These calculated values have been blurred a little, so none is exact.

The approximate PBE0 data give the (-/2-) double acceptor level above the valence band for the (Sc_Hf + Li_i) complex in baddeleyite-type hafnium oxide (remark: some electrons of Sc_Hf–Li_i(-1) may be the host's own; at or just beyond a band edge in HSE06) as about 5.67 eV.
For the (-/2-) double acceptor level above the valence band for the (Cu_Zn + V_Zn) complex in zinc oxide, the approximate PBE0 value is 1.45 eV.
Within the approximate PBE0 approximation, the (-/3-) transition level above the valence band for the (Al_Si + O_i) complex in beta-silicon nitride (remark: the host may rearrange around Al_Si–O_i(-3)) takes the value about 3.3 eV.
Property: (-/3-) transition level above the valence band; system: the (Ga_Si + O_i) complex in 4H-silicon carbide; approximate r²SCAN value: about 2.6 eV.
